Surrogate-model predictions

formula & symmetry & case & method & remark & result \\
\hline
monoclinic HfO$_{2}$ & - & complex of Mo at the Hf position and Sn at the Hf position & ML-estimated HSE06 & shallow levels aren't counted & trap level E$_{t}$ − E$_{v}$ (2+/+) 2.65 eV \\
4H-SiC & P6$_{3}$mc & Si-vacancy-assisted migration of Si-site Sn, q=+2 & surrogate r2SCAN & - & migration barrier 6.61 eV \\